ML-r2SCAN gives NdCu2ScS2Se2 [P4mm] an effective mass of the electron polaron of 0.97 m_e. ML-r2SCAN shifted to the HSE06 gap+SOC gives Na(MoO3)Cl [P2_12_12_1] an ideal solar cell efficiency for a 0.5 μm thick absorber with direct absorption only of 0.1 %. ML-r2SCAN gives Th2Ge2AsTe [P4/nmm] a cohesive energy of 5.22 eV atom⁻¹. ML-r2SCAN and HSE06 predicts that HgNbO3H [Pccn] has an index of refraction (n) of 2.21. ML-r2SCAN+rVV10 shifted to the HSE06 gap predicts that barium lanthanum scandium sulfide (Ba3LaScS6) [R-3c] has an ordinary refractive index at 589 nm of 2.41. ML-r2SCAN+rVV10 and r2SCAN gives ordered InSb0.5P0.5 [I-42d] a largest longitudinal piezoelectric voltage constant of 6 mV m/N. ML-r2SCAN shifted to the HSE06 gap predicts that CsPu(SO4)2 [P-1] has a direct optical absorption onset E_onset at 1 μm⁻¹ of 4.42 eV. ML-r2SCAN predicts that hafnium titanium chromium antimonide (Hf9Ti11CrSb8) [Immm] has a spin polarization P at the Fermi energy of 0 %. ML-r2SCAN+rVV10 with HSE06 band edges predicts that cubic La2Hf2O7(110) on top of rhombohedral RbDyO2(10-11), coincidence cell 3 (remark: 4f levels left out) has a CBM of the film relative to the substrate of 0.44 eV. ML-r2SCAN+SOC predicts that Ca2AlTiGe2O9F [P1] has a spin-orbit-induced spin splitting in the valence band of 0.05 meV. ML-r2SCAN gives LaMg12In2Ir2Au5 [P-3m1] a N(E_F) including spin-orbit coupling of 0.368 per eV per atom. ML-r2SCAN+rVV10 shifted to the HSE06 gap gives K3EuSnBr7 [R3] a n(589 nm) of 1.80.